Keep in mind that the ML-estimated optical refractive index of WNdK5Cl12 is 1.7.